Learned estimates of DFT results (not simulated directly).

We ran ML-r²SCAN on Hf14ZrCoSi5 [P21/m] and found that its bulk modulus B0 is 132 GPa.
We ran ML-r²SCAN on Ge4MoRu5 [I-4m2] and found that its bulk modulus B0 is 233 GPa.
We ran ML-r²SCAN on CaY4GaAgRh [P4/mmm] and found that its bulk modulus B0 is 59 GPa.
When RbNaP5H2C2N5 [P21/c] is calculated with ML-r²SCAN+rVV10, the bulk modulus B0 is 39 GPa.
When AlO5Sr2Y [Cmc21] is calculated with ML-r²SCAN, the bulk modulus B0 is 100 GPa.
When Ba2MgSi7 [C222] is calculated with ML-r²SCAN+rVV10, the bulk modulus B0 is 65 GPa.
When P2Ta [Cmc21] is calculated with ML-r²SCAN, the bulk modulus B0 is 169 GPa.
We ran ML-r²SCAN on ordered Tm2Se1.5S1.5 [I213] and found that its bulk modulus B0 is 60 GPa.